Estimated by a model fitted to DFT

InGaZnO4 [P2/m], one Be atom in place of a host Zn atom next to Fe on the Zn sublattice, an ordered alloy
functional: ML-HSE06
charge-conserving binding energy for Be_Zn(+1) + Fe_Zn(+1) → Be_Zn–Fe_Zn(+2): -0.05 eV

baddeleyite (ZrO2), La_Zr-K_i complex
functional: estimated HSE06
binding energy of the +2 complex: 0.18 eV

Hf0.5Zr0.5O2 in hafnia's polar orthorhombic form, with Hf and Zr in alternate (001) planes, Fe substituting for Hf paired with a P_O substitution
functional: ML-estimated HSE06
energy gain upon Fe_Hf(0) + P_O(+5) → Fe_Hf–P_O(+5): 2.72 eV

zinc-blende InP, Ga atom occupying a P site next to an O atom occupying a P site
functional: surrogate HSE06
charge-neutral pair binding energy: 1.02 eV

α-Al2O3 [R-3c], N on O's site next to interstitial vanadium (V, which isn't a vacancy)
functional: ML-estimated HSE06
E_bind for N_O[0] + vanadium_i[+2] → (N_O-vanadium_i)[+2] (energy cost of separating the pair): 2.13 eV

monoclinic HfO2, interstitial nickel beside an extra, interstitial potassium atom
functional: ML-HSE06
E_B (neutral): 0.69 eV

wurtzite ZnO [P63mc], single Si atom replacing Zn directly beside an extra C atom between lattice sites
functional: estimated HSE06
binding energy (positive if they attract) (Si_Zn(+2) + C_i(+1) → Si_Zn–C_i(+3)): -0.98 eV

germanium, Be_i-O_i complex
functional: ML-estimated HSE06
binding energy (positive if they attract) (between neutral defects): 0.67 eV

wurtzite GaN, Zn on Ga's site next to interstitial Na
functional: ML-HSE06
binding energy for all-neutral constituents: 3.57 eV

cubic diamond (C), Si_C-F_i complex
functional: ML-HSE06
binding energy when E_F lies at the conduction band's bottom: -0.22 eV

Si-I, Cu_i interstitial beside an extra, interstitial Cu atom
functional: ML-estimated HSE06
stabilization energy of the pair in Cu_i(0) + Cu_i(0) → Cu_i–Cu_i(0): 0.63 eV

bulk 2H-MoS2, F interstitial paired with interstitial O
functional: estimated HSE06
complex binding energy for total charge -1: 0.26 eV

β-Ga2O3, aluminum on the gallium site paired with molybdenum on the gallium site
functional: ML-HSE06
binding energy (positive if they attract) (Al_Ga(0) + Mo_Ga(+2) → Al_Ga–Mo_Ga(+2)): -0.04 eV

zinc-blende GaSb [F-43m], Mo on Ga's site next to Te on Sb's site
functional: estimated HSE06
neutral complex dissociation energy: 0.69 eV

wurtzite AlN, Zr on the Al sublattice with Se at a site normally held by N as its nearest neighbour
functional: surrogate HSE06
neutral binding energy: 1.44 eV

zinc-blende BAs, Na in place of one B atom next to Ti replacing a B atom
functional: ML-estimated HSE06
binding energy (positive if they attract) (Fermi level at the conduction band's bottom): 0.32 eV

cubic BN, Sr_B substitution paired with substitutional W on the B sublattice
functional: surrogate HSE06
binding energy (positive if they attract) (Sr_B(-1) + W_B(0) → Sr_B–W_B(-1)): 0.69 eV

zinc-blende ZnS, substitutional C on the Zn sublattice next to Mg replacing a Zn atom
functional: ML-HSE06
binding energy (positive if they attract) (C_Zn(+2) + Mg_Zn(0) → C_Zn–Mg_Zn(+2)): 0.19 eV

zinc-blende GaAs [F-43m], Mn substituting for Ga directly beside Cu at an interstitial site
functional: ML-estimated HSE06
pair binding energy at total charge +1: 0.41 eV

cubic GaP, S at a site normally held by P next to In occupying one Ga site
functional: ML-predicted HSE06
binding energy (Fermi level at the valence band's top): 0.1 eV

hexagonal La2O3 [P-3m1], Ti substituting for La next to Y in place of one La atom
functional: surrogate HSE06
binding energy of the complex formed via Ti_La(-1) + Y_La(0) → Ti_La–Y_La(-1): 0.13 eV

4H-SiC, Sb atom occupying a C site beside Na at a C site
functional: surrogate HSE06
binding energy (positive if they attract) (Na_C(+3) + Sb_C(+1) → Na_C–Sb_C(+4)): -0.16 eV

α-quartz SiO2, Li-on-Si substitution with a single Zr atom replacing Si as its nearest neighbour
functional: ML-HSE06
complex binding energy with E_F at mid-gap: 1.34 eV

bulk 2H-WSe2, nearest-neighbour pair of substitutional Zr on the W site and Nb at a site normally held by W
functional: surrogate HSE06
binding energy with pair and constituents neutral: 0.13 eV

cubic Sc2O3 [Ia-3], Sr on Sc's site next to interstitial Cu
functional: ML-estimated HSE06
neutral-state association energy: 4.82 eV

bixbyite In2O3 [Ia-3], 1NN complex of I occupying one O site with Ti on the In sublattice
functional: ML-predicted HSE06
binding energy (positive if they attract) (between neutral defects): -0.16 eV

anatase TiO2, nearest-neighbour configuration of one Ca atom in place of a host Ti atom and a single O vacancy
functional: surrogate HSE06
pair binding energy for a Fermi level at the host's own trapped hole's level: -0.24 eV

rutile SnO2, complex of a sodium atom occupying a tin site and selenium replacing an oxygen atom
functional: ML-predicted HSE06
energy released by the reaction Na_Sn(-2) + Se_O(0) → Na_Sn–Se_O(-2): 1.61 eV

HfSiO4 [I41/amd], nearest-neighbor pair of an extra, interstitial hydrogen atom and sodium substituting for silicon
functional: ML-estimated HSE06
binding energy (positive if they attract) (Na_Si(-2) + H_i(+1) → Na_Si–H_i(-1)): 2.01 eV

zinc-blende ZnSe [F-43m], Li replacing a Zn atom paired with Sn at a Zn site
functional: surrogate HSE06
complex binding energy, Li_Zn(-1) + Sn_Zn(0) → Li_Zn–Sn_Zn(-1): 0.13 eV

ZrSiO4 [I41/amd], 1NN complex of a single F interstitial with a single In atom replacing Zr
functional: estimated HSE06
binding energy associated with In_Zr(0) + F_i(+1) → In_Zr–F_i(+1): 0.72 eV

CuAu-I ordered InGaAs2, vacancy of As next to a vacancy of Ga, an ordered alloy
functional: surrogate HSE06
binding energy (positive if they attract) (between neutral defects): 2.23 eV